Properties predicted by machine learning for materials that may not exist:

Q: What does ML-DFT (r2SCAN) give for Au1 Ge1 U1 (P6₃/mmc)?
A: The electrical resistivity times electron MFP is 35.9 ×10⁻¹⁶ Ω m².